crystal, symmetry, method, remark, result
"junction between CdSSe (Se fraction 0.1875) and AlGaAs (Al fraction 0.25), (110) orientation, at the in-plane lattice constant of Ge", -, ML-HSE06 + spin-orbit coupling, this method failed a lab check, CBO (Al0.25Ga0.75As − CdS0.8125Se0.1875) 0.78 eV
"junction between PbHf0.75Ti0.25O3 and strontium zirconate, (001) orientation, at the in-plane lattice constant of SrHfO3", -, an ML model of a dielectric-dependent hybrid + spin-orbit coupling, this method failed a lab check, CBO (SrZrO3 − PbHf0.75Ti0.25O3) 1.39 eV
1L platinum disulfide/ruthenium dioxide (110) interface, -, ML-r2SCAN+rVV10, -, work per unit area to rigidly separate the interface 0.42 J/m2
Gd3Lu5O9Se3, P1, ML-DFT (r2SCAN), -, effective mass of a hole (m*h) 1.09 m₀